Machine-learning estimates, not calculations

ML-estimated HSE gives As on Hf's site next to Ba on Hf's site in HfO2 (space group Pca21) (remark: shallow levels aren't counted) a transition level (+/−) above Ev of 1.47 eV.